# Values estimated by a neural network (not calculations)

Formula  Space group  Case  Theory  Remark  Result
GaP0.1875As0.8125/GaAs heterostructure on a (110) GaAs substrate  -  -  ML-HSE06 + spin-orbit coupling  this method failed a lab check  CBM of GaAs relative to GaAs0.8125P0.1875 -0.06 eV
amorphous NbTiWZrOx (Nb:Ti:W:Zr = 48:22:19:11)  -  -  ML-r²SCAN+rVV10  a learned potential made the glass  modulus of elasticity 67 GPa
cubic Mo3Ge (100) on L12 NbRh3 (100), coincidence cell 4  -  -  ML-r²SCAN+rVV10  this method failed a lab check  ideal work of separation (W_sep) 4.99 J/m2
Ag2 Cd1 Ge1 S3 Se1 (010) surface  #31  -  ML-r²SCAN  -  ionisation energy 5.56 eV
In2 Rb1 Te4 Tl1 (101) surface  #140  from the bulk band edges  ML-HSE06  -  ionisation energy 5.09 eV
Al6 Er1 Ho3 Mn6 Zn6  #129  -  ML-r²SCAN, quasi-harmonic to first order  -  r²SCAN orientation-averaged coefficient of linear thermal expansion at room temperature 14.1 10⁻⁶/K
amorphous Si57La18Y13Al12 oxide  -  -  ML-r²SCAN+rVV10  a learned potential made the glass  density 3.66 g/cc
Zn (20-23) surface  #194  -  ML-r²SCAN  -  electron work function 4.21 eV
amorphous Co57Al23Y20 oxide  -  -  ML-r²SCAN+rVV10  a learned potential made the glass  ΔE_form -2.58 eV atom⁻¹
Hf1 Na4 O16 Te4  #88  -  ML-r²SCAN  -  effective mass of electrons 0.50 m_0
Co1 Fe3 Sm1  #121  -  ML-r²SCAN  -  ρ(300 K) 33.6 μΩ-cm
β-Ga1.75In0.25O3/β-AlGaO3 heterostructure on a (−201) β-Al0.5Ga1.5O3 substrate  -  -  an ML model of a dielectric-dependent hybrid + spin-orbit coupling  this method failed a lab check  VBM of β-In0.25Ga1.75O3 relative to β-AlGaO3 0.37 eV
orthorhombic VB (010) on antifluorite K2Te (110), coincidence cell 3  -  -  ML-r²SCAN+rVV10  this method failed a lab check  ideal work of separation (W_sep) 0.99 J/m2
F7 H12 P1 Sn4  #4  -  ML-r²SCAN+rVV10  -  incompressibility 12.3 GPa
amorphous Th0.8Be0.2O1.8 on 4H-SiC  -  -  ML-r²SCAN with hybrid band edges  a learned potential made the glass; this method failed a lab check  CBM of Th0.8Be0.2O1.8 relative to 4H-SiC 0.88 eV
cubic PdCu3 (110)/cubic ZnS (110)  -  -  ML-r²SCAN+rVV10 with HSE06 band edges  this method failed a lab check  n-type SBH 1.59 eV